# ML estimates for possibly hypothetical materials (not first-principles results)

formula & method & remark & tensile modulus [GPa] \\
\hline
amorphous silicon phosphorus aluminum oxide (Si₀.₆₈P₀.₂₂Al₀.₁O₂.₀₆) & ML-r²SCAN+rVV10 & a learned potential made the glass & 63 \\